Estimates for ideal, clean interfaces

## Tl(10-11) [P63/mmc] on a Ti2AlN(0001) [P63/mmc] substrate
ML-predicted r2SCAN+rVV10 results
work of separation: 2.5 J/m²

## PbZrO3(011) [Pbam] on a Sr3P4(010) [Fdd2] substrate
ML-predicted r2SCAN+rVV10 results
work of separation: 0.9 J/m²

## SrSn2As2(0001) [R-3m] on a NbTe2(10-1) [C2/m] substrate
ML-predicted r2SCAN+rVV10 results
work of separation: 0.3 J/m²

## LiZn(111) [Fd-3m] on a NbN(100) [Fm-3m] substrate
ML-predicted r2SCAN+rVV10 results
work of separation: 1.4 J/m²